Compound, Symmetry, Method, Total infrared intensity [km/mol]
BeZr2F12, P-1, ML-r2SCAN+U+rVV10 and HSE06, 6353
Sr3V2Ru3O14, P-1, ML-PBEsol+U, 26810
KDyS2, R-3m, ML-r2SCAN+rVV10 and r2SCAN, 1421
Ba4Mn3O10, Cmce, ML-r2SCAN+U and HSE06, 15501
In2TiS5, P-31m, ML-r2SCAN meta-GGA, 5596
KH, Fm-3m, ML-r2SCAN+rVV10 and r2SCAN, 2789
W3Te2Se4, P-6m2, ML-r2SCAN+rVV10 and r2SCAN, 203
ZnWMoN4, R3m, ML-r2SCAN meta-GGA, 2604